Crystal & Space group & Theory & Vibrational free energy (600 K) [meV/atom] \\
\hline
ThSr3S7 & Imm2 & ML-r2SCAN+rVV10 & -151 \\